Properties predicted by machine learning for real and hypothetical materials (not first-principles results):

[ML-r2SCAN+rVV10 with HSE06 band edges] sodium fluoride (100) (Fm-3m)/Cu2HgSiS4 (110) (Pmn2_1) heterointerface: valence band offset ΔE_v (positive if lower in Cu2HgSiS4) = -3.72 eV